Estimated by a model fitted to DFT

When hexagonal WC(11-20)/tetragonal Dy2O2Te(101) is calculated with ML-r2SCAN+rVV10 (remark: this method failed a lab check: work of separation), the interfacial work of separation is 1.77 J/m².